Estimates for ideal, clean interfaces

a K₂Te(111)/SrAl₄O₇(110) junction was studied in ML-estimated r2SCAN+rVV10, where its work of separation equals 0.72 J/m².